ML estimates for materials that may not exist.

ML-r2SCAN+rVV10 run on amorphous Ca₅Ga₂₃Se₇₂ (remark: a learned potential made the glass) finished: ΔEf = -0.41 eV per atom
ML-r²SCAN run on amorphous Ti54Bi46 (remark: a learned potential made the glass) finished: ΔEf = 0.02 eV per atom
ML-r²SCAN run on amorphous B₄₈Mg₁₁W₄₁ (remark: a learned potential made the glass) finished: ΔEf = 0.05 eV per atom
ML-r2SCAN+rVV10 run on amorphous Lu86Y14 oxide (remark: a learned potential made the glass) finished: ΔEf = -3.70 eV per atom